These calculated values have been blurred a little, so none is exact

formula  symmetry  case  theory  remark  result
GaN (gallium mononitride)  -  Si–Sn defect pair (Si_Ga–Sn_Ga)  approximate hybrid DFT (HSE06)  at or just beyond a band edge in HSE06  (0/2+) CTL above the VBM 3.28 eV
β-gallium sesquioxide  -  Si–Ti defect pair (Si_Ga–Ti_Ga)  approximate hybrid DFT (HSE06)  -  binding energy (Si_Ga^{+} + Ti_Ga^{+} ⇌ (Si_Ga-Ti_Ga)^{2+}, energy released on pairing) -0.71 eV
GaAs (gallium monoarsenide)  -  Cu–In defect pair (Cu_Ga–In_Ga)  approximate hybrid DFT (HSE06)  -  binding energy (n-type limit, EF = Ec, energy released on pairing) 0.24 eV
rutile titanium(IV) oxide  P42/mnm  Cr diffusing interstitially, triply positive, unpaired electrons: 3  approximate hybrid DFT (HSE06)  By the program's test, r2SCAN's top is a crossing of two electronic states, and not a smooth saddle  migration energy barrier along the [0 0 1] direction 1.51 eV
HfZrO4  Pc  Sc on Hf's site next to a vacancy of O, an ordered alloy  approximate hybrid DFT (HSE06)  -  (3-/2-) CTL above the VBM 5.61 eV
α-quartz SiO2  P3221  C on Si's site next to Sn on Si's site  approximate hybrid DFT (HSE06)  the host may rearrange around C_Si–Sn_Si(-1); the host may rearrange around C_Si–Sn_Si(-2)  (2-/-) CTL above the VBM 6.03 eV
θ-Al2O3  C2/m  N on O's site  approximate hybrid DFT (HSE06)  -  (0/+) CTL above the VBM 1.57 eV
CdTe (cadmium(II) telluride)  -  Cl–In defect pair (Cl_Te–In_Cd)  approximate hybrid DFT (HSE06)  -  binding energy (Cl_Te^{+} + In_Cd^{+} + 2 e⁻ ⇌ (Cl_Te-In_Cd)^{0}, energy released on pairing) 0.59 eV
C  Fd-3m  Al migration by the interstitial mechanism, diamond-cubic, charge +3  approximate DFT (r2SCAN)  -  E_mig for 3D diffusion 2.65 eV
argutite (germanium(IV) oxide)  -  N–N defect pair (N_O–N_O)  approximate hybrid DFT (HSE06)  the host may rearrange around N_O–N_O(+4); the host may rearrange around N_O(+4)  binding energy (N_O^{0} + N_O^{4+} ⇌ (N_O-N_O)^{4+}, energy released on pairing) 3.17 eV
rutile tin(IV) oxide  -  In–In defect pair (In_Sn–In_Sn)  approximate hybrid DFT (HSE06)  -  binding energy (In_Sn^{-} + In_Sn^{0} ⇌ (In_Sn-In_Sn)^{-}, energy released on pairing) 0.38 eV
3C-SiC  F-43m  B on Si's site next to B on Si's site  approximate hybrid DFT (HSE06)  -  (2-/-) CTL above the VBM 1.29 eV
zinc-blende boron nitride  F-43m  C diffusing interstitially, net charge 0  approximate DFT (r2SCAN)  -  E_mig for 3D diffusion 1.67 eV
InGaZnO4 (indium gallium zinc oxide)  P2/m  Ga–N defect pair (Ga_Zn–N_O), ordered alloy  approximate hybrid DFT (HSE06)  Ga_Zn–N_O(+4) may not be converged  (+/4+) CTL above the VBM 0.41 eV
HfO2 (hafnium(IV) oxide)  Pca21  Si–Ta defect pair (Si_Hf–Ta_Hf)  approximate hybrid DFT (HSE06)  some electrons of Si_Hf–Ta_Hf(-4) may be the host's own; some electrons of Si_Hf–Ta_Hf(-6) may be the host's own; Si_Hf–Ta_Hf(-6) may not be converged; the host may rearrange around Si_Hf–Ta_Hf(-6); the host may rearrange around Si_Hf–Ta_Hf(-4)  (6-/4-) CTL above the VBM 5.36 eV
Cu (copper)  -  diffusion of Cu-site Ag via Cu vacancies  approximate DFT (r2SCAN)  -  E_mig for 3D diffusion 0.85 eV
GaP (gallium monophosphide)  -  N–N defect pair (N_P–N_P)  approximate hybrid DFT (HSE06)  -  binding energy (p-type limit, EF = Ev, energy released on pairing) 0.04 eV
HfSiO4  I41/amd  Ge migration by the interstitial mechanism, zircon-type, charge 0  approximate hybrid DFT (HSE06)  The lowest form's or the saddle's largest moves, in the smaller cell and then in HSE06, add up to over 0.8 Å, so HSE06's value is less sure  migration energy barrier along the [0 0 1] direction 0.78 eV
ZnO (zinc monoxide)  -  Mg–N defect pair (Mg_Zn–N_O)  approximate hybrid DFT (HSE06)  -  (-/0) CTL above the VBM 1.96 eV
sinoite (disilicon dinitride oxide)  -  F–H defect pair (F_O–H_i)  approximate hybrid DFT (HSE06)  -  binding energy (F_O^{+} + H_i^{+} ⇌ (F_O-H_i)^{2+}, energy released on pairing) -0.68 eV
hexagonal La2O3  P-3m1  Al on La's site next to Si on La's site  approximate hybrid DFT (HSE06)  -  binding energy (Al_La^{+} + Si_La^{+} ⇌ (Al_La-Si_La)^{2+}, energy released on pairing) 0.38 eV
bixbyite diindium trioxide  Ia-3  He diffusing interstitially, net charge 0  approximate hybrid DFT (HSE06)  -  E_mig for 3D diffusion 0.8 eV
zinc-blende boron monoarsenide  -  Si–Si defect pair (Si_As–Si_B)  approximate hybrid DFT (HSE06)  -  binding energy (Si_As^{-} + Si_B^{+} ⇌ (Si_As-Si_B)^{0}, energy released on pairing) 0.76 eV
Si (elemental silicon)  -  Ge–N defect pair (Ge_Si–N_Si)  approximate hybrid DFT (HSE06)  -  binding energy (Ge_Si^{0} + N_Si^{0} ⇌ (Ge_Si-N_Si)^{0}, energy released on pairing) -0.25 eV